# Approximate values from a learned model for possibly hypothetical materials

| Compound | Symmetry | Theory | Daylight through a 10 nm film [%] |
|---|---|---|---|
| MgNiAuZn | F4̄3m, No. 216 | ML-DFT (r2SCAN) | 28.6 |
| ZrRh₄P₃ | Pm, No. 6 | ML-DFT (r2SCAN) | 20.5 |
| Sr₃Ca₃La₃SiNi₂ | P3m1, No. 156 | ML-DFT (r2SCAN) | 42.6 |
| Ca2Mg2In | Immm | ML-DFT (r2SCAN) | 35.9 |